formula, functional, VBO (SiO2 − CsPbF3) [eV]
trigonal silica(01-11)/cesium lead fluoride (100) junction, ML-r²SCAN+rVV10 with HSE06 band edges, -4.0